1. orthorhombic Hf4CN (Cmmm, #65): ML-r2SCAN+rVV10 estimated E_gap 0.00 eV
2. HgMgS (31.25% Hg)–InAs heterointerface, pseudomorphic on GaAs(001): ML-HSE06 + SOC (remark: this method failed a lab check) valence band lineup (first layer measured from the second layer) -1.84 eV